Surrogate-model predictions

Within ML-HSE06, a Se–vacancy defect pair (Se<sub>O</sub>–V<sub>O</sub>) in ferroelectric orthorhombic HfO<sub>2</sub> (remark: shallow levels aren't counted) is found to have a transition level (-2/0) above E<sub>v</sub> of 5.3 eV.

A Be–Se defect pair (Be<sub>Ti</sub>–Se<sub>O</sub>) in anatase TiO<sub>2</sub> in #141 was studied in estimated HSE06, where its binding energy for (Be<sub>Ti</sub>–Se<sub>O</sub>)′′ formed from Be<sub>Ti</sub>′′ + Se<sub>O</sub><sup>×</sup> (isolated defects minus complex) equals 0.88 eV.

Interstitial Cu next to interstitial N in α-quartz SiO2 in P3221 was studied in surrogate HSE06, where its binding energy for (Cu<sub>i</sub>–N<sub>i</sub>)<sup>•</sup> formed from Cu<sub>i</sub><sup>•</sup> + N<sub>i</sub><sup>×</sup> (isolated defects minus complex) equals 1.2 eV.

Be on Cd's site next to Ti on Cd's site in zinc-blende CdTe in F-43m was studied in estimated HSE06, where its binding energy for neutral defects (isolated defects minus complex) equals 0.06 eV.

Within surrogate HSE06, Si migration by the vacancy mechanism in ZnO in P63mc (wurtzite, on Zn's site, paired with a vacancy of Zn, charge -2) is found to have a migration barrier of 2 eV.

An Al–Be defect pair (Al<sub>Si</sub>–Be<sub>Hf</sub>) in hafnon (HfSiO<sub>4</sub>) was studied in estimated HSE06, where its binding energy for (Al<sub>Si</sub>–Be<sub>Hf</sub>)<sup>×</sup> formed from Al<sub>Si</sub><sup>×</sup> + Be<sub>Hf</sub><sup>×</sup> (isolated defects minus complex) equals 1.37 eV.

Within estimated HSE06, a Cd–Li defect pair (Cd<sub>Al</sub>–Li<sub>Al</sub>) in wurtzite AlN is found to have a binding energy for (Cd<sub>Al</sub>–Li<sub>Al</sub>)<sup>×</sup> formed from Cd<sub>Al</sub><sup>×</sup> + Li<sub>Al</sub><sup>×</sup> (isolated defects minus complex) of 0.53 eV.

A Ga–Mn defect pair (Ga<sub>Zr</sub>–Mn<sub>Zr</sub>) in m-ZrO<sub>2</sub> was studied in estimated HSE06, where its binding energy for (Ga<sub>Zr</sub>–Mn<sub>Zr</sub>)′′′′ formed from Ga<sub>Zr</sub>′ + Mn<sub>Zr</sub>′′′ (isolated defects minus complex) equals -0.25 eV.